Machine-learning estimates, not calculations

Within surrogate r2SCAN, Ru(i) in the +1 charge state in SiC (3C) is found to have an energy barrier for diffusion (excluding formation) of 2.08 eV.

F migration by the vacancy mechanism in Sc2O3 [Ia-3] (bixbyite, on O's site, paired with a vacancy of O, charge +1) was studied in surrogate r2SCAN, where its migration barrier equals 2.24 eV.

Interstitially diffusing O carrying total charge 0 in GaAs [F-43m] (zinc-blende) was studied in surrogate HSE06, where its activation energy for migration equals 2.05 eV.

Within estimated r2SCAN, S_i in charge state 0 in zircon, ZrSiO4 is found to have a rate-limiting migration barrier of 0.37 eV.